ML estimates for real and hypothetical materials (not first-principles results):

Task: estimate the ML-r²SCAN result for F6 O1 Zn4 (P4_2/nmc).
Answer: hole effective mass in the ab plane 3.8 m0

Task: estimate the ML-r²SCAN result for O6 S1 Y2 (I4_1/acd).
Answer: hole effective mass in the ab plane 2.23 m0